Approximate values from a learned model (not first-principles results)

When the (116) surface of Y<sub>2</sub>MgS<sub>4</sub> (I-4m2) is calculated with ML-r2SCAN+rVV10, the surface energy per unit area is 0.84 J/m^2.